Estimated by a model fitted to DFT

According to surrogate HSE06, B on Si's site next to Zn on Hf's site in HfSiO4 (I41/amd) has a binding energy (positive if they attract) (B_Si(0) + Zn_Hf(0) → B_Si–Zn_Hf(0)) of 1.11 eV.

At the estimated HSE06 level, Hf_Al–Co_i in theta-Al2O3 shows a binding energy (positive if they attract) (between neutral defects) of 1.22 eV.

At the ML-HSE06 level, Cd_In–Zn_In in cubic In2O3 shows a binding energy (positive if they attract) (Cd_In(+1) + Zn_In(+1) → Cd_In–Zn_In(+2)) of 0.57 eV.

At the ML-estimated HSE06 level, Ga_Ti–Y_Ti in rutile TiO2 (P4_2/mnm, #136) (remark: shallow levels aren't counted) shows a transition level below conduction band (+1/0) of 3.06 eV.

At the ML-HSE06 level, interstitial H next to interstitial Hf in monoclinic HfO2 (P21/c) shows a binding energy (positive if they attract) (H_i(+1) + Hf_i(+2) → H_i–Hf_i(+3)) of 0.97 eV.

According to surrogate HSE06, Se_O–Ta_Sn in rutile SnO2 has a binding energy (positive if they attract) (Se_O(+2) + Ta_Sn(+1) → Se_O–Ta_Sn(+3)) of -0.53 eV.

At the ML-predicted HSE06 level, Zn replacing B adjacent to Mg replacing B in c-BN shows a binding energy (positive if they attract) (Mg_B(-1) + Zn_B(-1) → Mg_B–Zn_B(-2)) of -1.03 eV.

At the ML-predicted HSE06 level, In_Zr–Mg_Zr in monoclinic ZrO2 (P2_1/c, #14) shows a binding energy (positive if they attract) (between neutral defects) of 0.89 eV.

According to ML-HSE06, Bi_C–Sn_C in C (Fd-3m, #227) has a binding energy (positive if they attract) (Bi_C(+1) + Sn_C(0) → Bi_C–Sn_C(+1)) of -1.93 eV.

According to ML-estimated HSE06, K_La–Mo_La in hexagonal La2O3 (P-3m1, #164) has a binding energy (positive if they attract) (K_La(-2) + Mo_La(+2) → K_La–Mo_La(0)) of 0.83 eV.

According to estimated HSE06, Y_Si–H_i in alpha-quartz SiO2 (P3_221, #154) (remark: shallow levels aren't counted) has a transition level above valence band (0/-2) of 6.5 eV.

At the surrogate HSE06 level, C_Te–Ni_Cd in CdTe (remark: shallow levels aren't counted) shows a transition level above valence band (0/-2) of 0.54 eV.

At the ML-estimated HSE06 level, Sn_Ge–Mn_i in zinc-blende SiGe (F-43m, #216) (modeled as an ordered alloy) shows a binding energy (positive if they attract) (Sn_Ge(0) + Mn_i(0) → Sn_Ge–Mn_i(0)) of 0.1 eV.

According to ML-r2SCAN, F migration by the vacancy mechanism in GaAs (F-43m) (zinc-blende, on As's site, paired with a vacancy of As, charge -1) has a migration barrier of 2.48 eV.

At the surrogate HSE06 level, W on In's site next to a vacancy of P in zinc-blende InP (F-43m) shows a binding energy (positive if they attract) (W_In(+1) + v_P(-1) → W_In–v_P(0)) of 1.29 eV.

According to ML-HSE06, F_N–V_N in GaN (remark: shallow levels aren't counted) has a transition level above valence band (+3/+1) of 1.97 eV.

At the ML-HSE06 level, Be_i–Na_i in MgO shows a binding energy (positive if they attract) (Be_i(0) + Na_i(+1) → Be_i–Na_i(+1)) of 0.34 eV.

According to estimated HSE06, Y_Hf–Cu_i in HfZrO4 (Pc, #7) (modeled as an ordered alloy) has a binding energy (positive if they attract) (Fermi level at mid-gap) of 0.27 eV.

According to ML-estimated HSE06, Al on Ga's site next to Li on Ga's site in InGaZnO4 (P2/m) (an ordered alloy) has a binding energy (positive if they attract) (Al_Ga(0) + Li_Ga(-2) → Al_Ga–Li_Ga(-2)) of 0.04 eV.

According to estimated HSE06, Cl_As–V_As in cubic BAs (remark: shallow levels aren't counted) has a transition level above valence band (+1/0) of 1.18 eV.

At the estimated r2SCAN level, Hf hopping between interstitial positions in GaSb (doubly positive) shows a migration barrier of 1.51 eV.

At the ML-estimated HSE06 level, Ti_Mo–K_i in 2H-MoS2 shows a binding energy (positive if they attract) (between neutral defects) of 1.81 eV.

At the ML-r2SCAN level, V_As-mediated Si_As diffusion in ordered zinc-blende InGaAs2 (net charge 0) shows a migration barrier of 2.33 eV.

At the ML-predicted HSE06 level, Cu on C's site next to Li on C's site in 4H-SiC (P63mc) (remark: shallow levels aren't counted) shows a transition level above valence band (0/-1) of 1.56 eV.

At the ML-estimated HSE06 level, Br_O–H_i in beta-Ga2O3 shows a binding energy (positive if they attract) (between neutral defects) of -0.36 eV.

According to estimated HSE06, Si hopping between interstitial positions in bulk 2H-WSe2 (net charge 0) has a migration barrier of 0.91 eV.

According to surrogate HSE06, C_O–Se_O in ZnO (remark: shallow levels aren't counted) has a transition level above valence band (+1/0) of 1.04 eV.

At the ML-estimated HSE06 level, Cl_i–Cu_i in rutile GeO2 shows a binding energy (positive if they attract) (Cl_i(-1) + Cu_i(+1) → Cl_i–Cu_i(0)) of 1.19 eV.

At the ML-HSE06 level, S migration by the interstitial mechanism in GaP (F-43m) (zinc-blende, charge 0) shows a migration barrier of 1.08 eV.

According to ML-HSE06, Mn on Cu's site next to interstitial Ni in Cu2O (Pn-3m) has a binding energy (positive if they attract) (Mn_Cu(0) + Ni_i(0) → Mn_Cu–Ni_i(0)) of 0.32 eV.

According to ML-predicted HSE06, Al_N–Li_Al in AlN has a binding energy (positive if they attract) (Al_N(-1) + Li_Al(-2) → Al_N–Li_Al(-3)) of -0.4 eV.

According to ML-predicted HSE06, As_N–Cr_i in β-Si3N4 (P6_3/m, #176) (remark: shallow levels aren't counted) has a transition level above valence band (+3/+2) of 0.4 eV.